Machine-learning estimates, not calculations

ML-r2SCAN+rVV10 run on film of LaPt2 (100) on TiIr3 (100) finished: ideal work of separation = 4.15 J/m²
ML-r2SCAN+rVV10 run on P21/m Nb2Se3(10-1) on Pnma Sr3SiO(100) (remark: this method failed a lab check: work of separation) finished: ideal work of separation = 1.07 J/m²